# Surrogate-model predictions for real and hypothetical materials

Within ML-DFT-r2SCAN, a neutral nitrogen vacancy in CaGd3La4N8 in #65 (in the nitrogen-rich limit) is found to have a defect formation enthalpy ΔHf of -0.03 eV. Within ML-r²SCAN+rVV10, the TaCo2Se2 bilayer (remark: this method failed a lab check) is found to have a reversible work of separation per unit interface area of 0.365 J/m². Within ML-r²SCAN+rVV10, (C6H12B10)Cl2 in #2 is found to have a formation energy of -0.15 eV/atom. Hydrogen at an interstitial site in Sc2Se2S in #12 was studied in an ML model of the study of a defect (r²SCAN, against HSE06's band edges) (remark: further charges may be stable), where its defect formation energy at mid-gap under the most favorable growth conditions equals 1.16 eV. An astatine substitutional on selenium in Ag2CdGeTe2Se2 in #5 (defect formation energy minimized over growth conditions) was studied in ML-r²SCAN+rVV10 with HSE06 band edges (remark: further charges may be stable), where its formation energy ΔEf with the Fermi level at the center of the bandgap equals 1.20 eV. Within ML-r²SCAN with hybrid band edges, a film of amorphous Sc0.9Si0.1O1.55 on 1L-MoS2 (remark: a learned potential made the glass; this method failed a lab check) is found to have a conduction band discontinuity (Sc0.9Si0.1O1.55 relative to MoS2) of 2.80 eV. Within ML-evGW0, Mg2Pb2Te3P in #128 is found to have an estimated band gap of 0.76 eV. Within ML-DFT-r2SCAN, the (111) surface of TiAgFe2 in #123 is found to have a surface energy per unit area of 1.71 J/m². Al4Ga4AsP7 in #1 was studied in ML-r²SCAN+rVV10, where its estimated band gap equals 1.87 eV. Within ML-DFT-r2SCAN, FeNIr4 in #47 is found to have an estimated band gap of 0.00 eV. an I4/mcm Hf2Ge(101) contact to F-43m GaP(111)B, lattice match 3 was studied in ML-r²SCAN+rVV10 with HSE06 band edges (remark: this method failed a lab check), where its barrier height ΦBn equals 1.37 eV. SiLaGeAsO6 in #1 was studied in ML-r²SCAN+U, where its hole eff. mass equals 4.0 mₑ. ZrNiRhPd in #47 was studied in ML-DFT-r2SCAN, where its electrical resistivity at 300 K equals 13.6 μΩ-cm. Within ML-r²SCAN+rVV10 with HSE06 band edges, an Im-3m Li(111) contact to Pnna GeAsSe(001) (remark: this method failed a lab check) is found to have a barrier height ΦBn of 1.09 eV. The (001) surface of Pd2Cu10AgMn11 in P-4m2 was studied in an ML model of the study of adsorption in HSE06+D4 (starting from r²SCAN's structures), where its energy of adsorption of OH from the D4-corrected HSE06 hybrid functional equals -0.41 eV. Within ML-r²SCAN with hybrid band edges, a film of amorphous La0.7Er0.3O1.5 on GaN (remark: a learned potential made the glass; this method failed a lab check; 4f levels left out) is found to have a conduction band discontinuity (La0.7Er0.3O1.5 relative to GaN) of 1.61 eV. Within ML-GW (G0W0 from r²SCAN), BaSr(CO3)2 in #11 is found to have an estimated band gap of 8.30 eV. NaZn3 in #166 was studied in ML-DFT-r2SCAN, where its formation energy equals -0.04 eV/atom. Within ML-HSE06 + SOC, the interface of MgTe0.125S0.875 with Ga0.25Al0.75Sb grown on Ge(110) (remark: this method failed a lab check) is found to have a conduction band offset (Al0.75Ga0.25Sb relative to MgS0.875Te0.125) of -0.30 eV. Within an ML model of the study of adsorption in HSE06 (starting from r²SCAN's structures), the (110) surface of Cl2GeTe in I-42d is found to have a ΔE_ads(CO) at the HSE06 level of -0.08 eV. The (11-2) surface of BaCuAg3Te4F16 in Cm was studied in ML-DFT-r2SCAN, where its ionization energy equals 5.36 eV. CuSc6S4 in Pm was studied in ML-r²SCAN+D4, where its bulk elastic modulus equals 91 GPa. The (111) surface of AgNb31N32 in Pm-3m was studied in ML-DFT-r2SCAN, where its WF equals 4.42 eV. Within ML-r²SCAN+U, a neutral oxygen vacancy in Li2CdGeO4 in #31 (in the oxygen-rich limit) is found to have a defect formation enthalpy ΔHf of 3.99 eV. Within ML-r²SCAN+rVV10, Imma SiB3(010) on Fm-3m PbS(100) (remark: this method failed a lab check) is found to have a work of separation (WoS) of 1.61 J/m². Within ML-r²SCAN+rVV10 with HSE06 band edges, a Pm-3m ScPt3(110) contact to R-3m Bi2Te3(0001) (remark: this method failed a lab check) is found to have a barrier height ΦBn of -0.52 eV. Within ML-r²SCAN with HSE06 band edges, a titanium substitutional on germanium in As2CdGeSe4 in #31 (defect formation energy minimized over growth conditions) (remark: further charges may be stable) is found to have a formation energy ΔEf with the Fermi level at the center of the bandgap of 1.41 eV. Within ML-RPBE, the (100) surface of Sr2MgIr2 in #127 is found to have an adsorption energy of atomic nitrogen at the GGA-RPBE level of -0.52 eV. Within ML-r²SCAN+rVV10 with HSE06 band edges, a Fm-3m TaN(100) contact to P-4m2 Si3Ge(112) [diamond structure (110)] (remark: this method failed a lab check) is found to have a barrier height ΦBn of 0.81 eV. Within ML-HSE06 + SOC, In0.1875Ga0.8125P/AlAs0.4375P0.3125Sb0.25 on Ge(110) (remark: this method failed a lab check) is found to have a valence band offset (In0.1875Ga0.8125P relative to AlAs0.4375P0.3125Sb0.25) of -0.24 eV. Within ML-HSE06 + SOC, the interface of GaP with InP0.5625As0.4375 grown on GaAs(001) (remark: this method failed a lab check) is found to have a valence band offset (GaP relative to InAs0.4375P0.5625) of -0.31 eV. A neutral oxygen vacancy in Mg3VO4 in #166 (in the oxygen-rich limit) was studied in ML-DFT-HSE06, where its defect formation enthalpy ΔHf equals 6.36 eV.